| Compound | Symmetry | Method | Largest on-site spin moment (sphere-integrated) [μ_B] |
|---|---|---|---|
| Li2NpPaBr10 | Pm, monoclinic | ML-r2SCAN+rVV10 | 3.62 |
| Ta5Co4P4 | I4/m, tetragonal | ML-r2SCAN meta-GGA | 0.85 |
| B15H10CoO7 | C2/c, monoclinic | ML-r2SCAN+rVV10 | 1.92 |
| SnCoF4 | I41/amd | ML-r2SCAN+U | 2.56 |